Machine-learning estimates, not calculations

ML-predicted r2SCAN+rVV10 gives a MgMoN$_{2}$ (0001) [P6$_{3}$/mmc]/CsS (011) [Immm] junction an ideal work of separation of 1.07 J/m2. ML-predicted r2SCAN+rVV10 gives Pnma NiGe(001) on I4/mmm TiAl3(112) an ideal work of separation of 2.65 J/m2.